# ML estimates for possibly hypothetical materials (not first-principles results)

When Nb₂YO₇ [Cmcm] is calculated with ML-r2SCAN+U, the second-order elastic constant C13 is 90 GPa.